Estimated by a model fitted to DFT

{"formula": "Sb2TeSe2 (0001)/ScTaO4 (010)", "xc": "estimated r2SCAN+rVV10", "work of separation [J/m²]": 0.3}
{"formula": "YF3 (111)/As2Te3 (001)", "xc": "estimated r2SCAN+rVV10", "work of separation [J/m²]": 0.4}